Approximate values from a learned model for possibly hypothetical materials.

When NpCaCsO₄ [I4mm] is calculated with ML-HSE06, the predicted band gap is 2.8 eV. When Fm-3m Li2S(110) on I222 Ag2BaSnS4(010) is calculated with ML-r²SCAN+rVV10 (remark: this method failed a lab check), the work of separation is 0.5 J/m². When Pnma GeSe(001) on Pm-3m TlCl(100), fit 2 is calculated with ML-r²SCAN+rVV10 with HSE06 band edges, the valence offset (film less substrate) is 0.5 eV. When AlSb(110)/VFeSb(110) is calculated with ML-r²SCAN+rVV10 with HSE06 band edges, the valence offset (film less substrate) is -0.1 eV. We ran ML-HSE06 on Al₂ZnSi₂O₈ [Cmce] and found that its predicted band gap is 6.0 eV. We ran ML-r2SCAN on CaSc2Zn2TeO5 [P63mc] (remark: without LO-TO splitting) and found that its top optical phonon is 643 cm⁻¹. When a-Hf₀.₅Y₀.₅O₁.₅N₀.₁₇ on SiGe is calculated with ML-r²SCAN with hybrid band edges (remark: a learned potential made the glass; this method failed a lab check), the electron barrier is 1.9 eV. When C3H10I3BiO3Pb [C2] is calculated with ML-HSE06, the predicted band gap is 3.0 eV.